Machine-learning estimates.

ML-r2SCAN with HSE06 band edges predicts that a Ga dopant on a Ge site (GaGe) in cadmium germanium nitride [Pna2_1, orthorhombic] (remark: further charges may be stable) has a transition level above valence band (0/-1) of 0.53 eV.
ML-HSE predicts that a N dopant on an O site (NO) in Lu2(SeO3)3 [Pnma, orthorhombic] (remark: further charges may be stable) has a transition level above valence band (0/-1) of 2.09 eV.
ML-r2SCAN with HSE06 band edges gives a C dopant on a N site (CN) in ScAl7N8 [Cm, monoclinic] (remark: further charges may be stable) a transition level above valence band (0/-1) of 1.96 eV.
ML-DD-RSH-CAM predicts that a Ra-on-Si antisite (RaSi) in RaSi6ON8 [P2/m, monoclinic] (remark: further charges may be stable) has a transition level above valence band (0/-1) of 2.09 eV.